At the ML-r2SCAN+U+rVV10 level, monoclinic FrSrCdBr5 (C2/c, No. 15) shows an average electron effective mass of 0.41 m_0.

At the ML-DFT (r2SCAN) level, monoclinic CsMnIrO6 (C2, No. 5) shows an average electron effective mass of 6.7 m_0.

According to ML-HSE06 with spin-orbit coupling where it matters, over all directions, monoclinic TaClO5 (Pm, No. 6) has an average electron effective mass of 0.99 m_0.

According to ML-r2SCAN+rVV10, Rb2InI3 (C2/m) has an average electron effective mass of 0.67 m_0.

At the ML-DFT (r2SCAN) level, rhombohedral Sr2YBiO6 (R-3, No. 148) shows an average electron effective mass of 0.62 m_0.

According to ML-DFT (r2SCAN), rhombohedral Rb4Y3BiO8 (R-3m, No. 166) has an average electron effective mass of 1.04 m_0.

According to ML-DFT (r2SCAN), triclinic Ag3Bi2Sb3Mo4O24 (P-1, No. 2) has an average electron effective mass of 2.8 m_0.

At the ML-r2SCAN+U+rVV10 level, monoclinic Zn2MnF6 (C2/c, No. 15) shows an average electron effective mass of 0.50 m_0.

At the ML-r2SCAN+rVV10 level, triclinic ordered ScAl0.125Ga0.875Te2Se0.875S0.125 (P-1, No. 2) shows an average electron effective mass of 0.90 m_0.

According to ML-DFT (r2SCAN), orthorhombic BaLi2TiS4 (I222, No. 23) has an average electron effective mass of 1.77 m_0.

At the ML-r2SCAN+rVV10 level, monoclinic lithium metavanadate (C2/m, No. 12) shows an average electron effective mass of 5.3 m_0.

At the ML-DFT (r2SCAN) level, ZnGeTeO6 (P-421c) shows an average electron effective mass of 0.272 m_0.

At the ML-r2SCAN+rVV10 level, cubic LaY3Sb4Pd4 (F-43m, No. 216) shows an average electron effective mass of 0.46 m_0.

At the ML-DFT (r2SCAN) level, K2HI2O6Cl (Pca21) shows an average electron effective mass of 1.19 m_0.

According to ML-DFT (r2SCAN), tetragonal Cs4Ca3F10 (I4/mmm, No. 139) has an average electron effective mass of 0.52 m_0.

At the ML-DFT (r2SCAN) level, orthorhombic AgTiAsS4 (Imma, No. 74) shows an average electron effective mass of 0.64 m_0.

According to ML-r2SCAN+rVV10, triclinic C16H22Br2N2 (P-1, No. 2) has an average electron effective mass of 5.1 m_0.

At the ML-r2SCAN+rVV10 level, RbPaS2F (P21/m) shows an average electron effective mass of 16.0 m_0.

According to ML-r2SCAN+rVV10, trigonal PdZr5Mo12O48 (P-3, No. 147) has an average electron effective mass of 4.7 m_0.

At the ML-DFT (r2SCAN) level, monoclinic NaN (P21/c, No. 14) shows an average electron effective mass of 0.89 m_0.

At the ML-r2SCAN+rVV10 level, rhombohedral CsLi2InCl6 (R-3, No. 148) shows an average electron effective mass of 1.06 m_0.

At the ML-r2SCAN+U level, GeWO4 (C2/c) shows an average electron effective mass of 1.91 m_0.

According to ML-DFT (r2SCAN), trigonal LuHf3N5 (P3m1, No. 156) has an average electron effective mass of 0.61 m_0.

At the ML-r2SCAN+rVV10 level, orthorhombic Rb2LiGaBi2 (Ibam, No. 72) shows an average electron effective mass of 0.62 m_0.